Estimated by a model fitted to DFT

With ML-predicted r²SCAN+rVV10, we obtain for the hexagonal Nb₂AlC(0001)/bcc Na(110) interface a work of interfacial separation of 1.46 J/m2.
Calculations on the tetragonal PdHg(111)/rock-salt ThSe(100) interface with ML-predicted r²SCAN+rVV10 yield a work of interfacial separation of 2.16 J/m2.
With ML-predicted r²SCAN+rVV10, we obtain for the rock-salt HoS(100)/GaSe(0001) [P6₃/mmc] interface (remark: this method failed a lab check: work of separation) a work of interfacial separation of 0.56 J/m2.
With ML-predicted r²SCAN+rVV10, we obtain for the cubic FeRh(100)/tetragonal CdZnTe₂(112) [zincblende (110)] interface (remark: this method failed a lab check: work of separation) a work of interfacial separation of 1.66 J/m2.
With ML-predicted r²SCAN+rVV10, we obtain for the hexagonal InN(11-20)/cubic Li₂S(110) interface a work of interfacial separation of 0.82 J/m2.
With ML-predicted r²SCAN+rVV10, we obtain for Pd(111) on a B-terminated aluminium diboride-type MgB₂(0001) substrate (remark: this method has passed no lab check, and failed one on pairs that react) a work of separation (WoS) of 4.36 J/m2.
Calculations on Cmcm YGe3(001) on P63mc CdS(10-10) with ML-predicted r²SCAN+rVV10 (remark: this method failed a lab check: work of separation) yield a work of interfacial separation of 0.85 J/m2.
Calculations on the tetragonal Zr₂Si(001)/cubic PbS(100) interface with ML-predicted r²SCAN+rVV10 (remark: this method failed a lab check: work of separation) yield a work of interfacial separation of 2.88 J/m2.
Calculations on I41/amd Mo2N(001) on Fm-3m K2SnCl6(100) with ML-predicted r²SCAN+rVV10 (remark: this method failed a lab check: work of separation) yield a work of interfacial separation of 0.57 J/m2.
With ML-predicted r²SCAN+rVV10, we obtain for the monoclinic Ti₈Se₃(001)/trigonal Ni₂In₃(01-11) interface a work of interfacial separation of 2.25 J/m2.
With ML-predicted r²SCAN+rVV10, we obtain for the bcc Mo(110)/orthorhombic Ta₃I₇(001) interface (remark: this method failed a lab check: work of separation) a work of interfacial separation of 0.91 J/m2.
With ML-predicted r²SCAN+rVV10, we obtain for the hexagonal LiO(11-20)/rhombohedral LaAlO₃(11-20) interface a work of interfacial separation of 2.15 J/m2.